Machine-learning estimates for possibly hypothetical materials.

We ran ML-r2SCAN on orthorhombic Cr1 Ir5 Ti6 [Cmmm] and found that its bulk modulus K is 235 GPa.
We ran ML-r2SCAN on Ti3PtO7 [P-1] and found that its bulk modulus K is 205 GPa.
We ran ML-HSE06 + spin-orbit coupling on the interface of In0.5Ga0.5P with In0.0625Ga0.9375As, (110) orientation, at the in-plane lattice constant of Ge (remark: this method failed a lab check) and found that its valence-band offset (In0.5Ga0.5P minus In0.0625Ga0.9375As) is -0.50 eV.
We ran ML-r2SCAN+rVV10 on SrAs (10-10) covered by Os (10-10) (remark: this method failed a lab check) and found that its work of separation is 2.61 J/m^2.
When rhombohedral Au2 Ca1 In4 Mo1 [R-3m] is calculated with ML-r2SCAN, the plasma frequency is 3.73 eV.
We ran ML-r2SCAN on tetragonal Ba2 Li2 Ni1 O2 Se2 [I4/mmm] and found that its G is 37.1 GPa.
When the (0001) surface plane of rhombohedral La6 O12 Te1 [R-3] is calculated with ML-r2SCAN+rVV10, the valence band maximum below the vacuum level is 5.68 eV.
When the tetragonal zirconia-type HfO2 (101)–Cd (0001) interface is calculated with ML-r2SCAN+rVV10 with HSE06 band edges, the Schottky barrier Φ_n is 1.82 eV.
When amorphous Si0.91Y0.09O1.23N0.48 is calculated with ML-r2SCAN with HSE06's shift (remark: a learned potential made the glass; this method failed a lab check), the predicted Tauc gap is 5.26 eV.
We ran ML-r2SCAN+rVV10 on the Mg (0001)–1L Bi2Te3 interface and found that its rigid work of separation is 0.68 J/m^2.
We ran ML-DD-RSH-CAM on a Fe-for-Ga substitution (FeGa) in monoclinic Ag2 Ga2 Se1 Te3 [C2] (remark: further charges may be stable) and found that its E(−/0) - E_VBM is 0.36 eV.
We ran ML-r2SCAN with HSE06 band edges on 3C-SiC (100) covered by Zr2Cu (remark: this method failed a lab check) and found that its Schottky barrier Φ_n is 0.27 eV.
When the (110) surface plane of cubic Al1 Cu2 Zn1 [Fm-3m] is calculated with ML-PBEsol, the WF is 4.82 eV.
We ran ML-r2SCAN+U on the (112) surface plane of double perovskite YNMO and found that its valence band maximum below the vacuum level is 6.14 eV.
We ran an ML model of a dielectric-dependent hybrid + spin-orbit coupling on the interface of CaZrO3 with Na0.5Ag0.5TaO3, (001) orientation, at the in-plane lattice constant of CaHf0.25Ti0.75O3 (remark: this method failed a lab check) and found that its valence-band offset (CaZrO3 minus Na0.5Ag0.5TaO3) is -1.00 eV.
When a H interstitial defect (H_i) in monoclinic As3 Ca1 Sr1 Zn2 [C2/m] is calculated with an ML model of the study of a defect (r2SCAN, against HSE06's band edges) (remark: further charges may be stable), the E_form (mid-gap Fermi level, growth conditions favoring the defect) is 1.35 eV.